Surrogate-model predictions for real and hypothetical materials (not simulated directly)

SrLaGaTiO6 [R3] by ML-DFT (r2SCAN) → predicted smallest direct band-gap energy E_g,dir 3.78 eV
Al2Zn2O5 [C2] by ML-HSEsol → predicted smallest direct band-gap energy E_g,dir 4.52 eV
PbC10N2H8Br2 [C2/m] by ML-hybrid DFT (HSE06) → predicted smallest direct band-gap energy E_g,dir 3.18 eV
HgLiOCl [Pmma] by ML-hybrid DFT (HSE06) → predicted smallest direct band-gap energy E_g,dir 3.17 eV
Ru3Nb4Sr2S6O8 [P1] by ML-r²SCAN+rVV10 → predicted smallest direct band-gap energy E_g,dir 0.64 eV
Ge5Si2O12 [P-1] by ML-r²SCAN+U+rVV10 → predicted smallest direct band-gap energy E_g,dir 4.14 eV
NbTa2Er3O12 [Pca21] by ML-hybrid DFT (HSE06) (remark: 4f levels left out) → predicted smallest direct band-gap energy E_g,dir 4.98 eV
Ca4Sr3Si4GeS16 [P-1] by ML-DFT (r2SCAN) → predicted smallest direct band-gap energy E_g,dir 3.20 eV
Ta2OC2 [P31m] by ML-DFT (r2SCAN) → predicted smallest direct band-gap energy E_g,dir 1.44 eV
Ga6As4O15 [C2221] by ML-DFT (r2SCAN) → predicted smallest direct band-gap energy E_g,dir 4.13 eV
Zn4MnO4S [Imm2] by ML-DFT (r2SCAN) → predicted smallest direct band-gap energy E_g,dir 0.83 eV
Cs2PbSn [Ibca] by ML-HSEsol → predicted smallest direct band-gap energy E_g,dir 1.07 eV
Hf2O9As2 [C2/m] by ML-hybrid DFT (HSE06) → predicted smallest direct band-gap energy E_g,dir 6.37 eV
GdCr3(AsO3)4 [R32] by ML-r²SCAN+U → predicted smallest direct band-gap energy E_g,dir 2.58 eV
CsVO6S [Pbcm] by ML-hybrid DFT (HSE06) → predicted smallest direct band-gap energy E_g,dir 3.45 eV
Ag2CeCaBr8 [P-1] by ML-r²SCAN+rVV10 → predicted smallest direct band-gap energy E_g,dir 0.47 eV
NbBO4 [C2] by ML-r²SCAN+U → predicted smallest direct band-gap energy E_g,dir 3.80 eV
SmIn3B4O12 [R32] by ML-hybrid DFT (HSE06) (remark: 4f levels left out) → predicted smallest direct band-gap energy E_g,dir 5.64 eV
Li2GeSiS4 [Pmn21] by ML-DFT (r2SCAN) → predicted smallest direct band-gap energy E_g,dir 2.48 eV
K2RuO3(OH)2 [P212121] by ML-hybrid DFT (HSE06) → predicted smallest direct band-gap energy E_g,dir 3.11 eV
GeInWO6 [P42nm] by ML-hybrid DFT (HSE06) → predicted smallest direct band-gap energy E_g,dir 2.39 eV
ZnLu2Se4 [Fd-3m] by ML-DFT (r2SCAN) → predicted smallest direct band-gap energy E_g,dir 0.61 eV
NbTaMnO6 [P42nm] by ML-hybrid DFT (HSE06) → predicted smallest direct band-gap energy E_g,dir 2.91 eV
Se10H12IBi5O3 [P21] by ML-hybrid DFT (HSE06) → predicted smallest direct band-gap energy E_g,dir 2.42 eV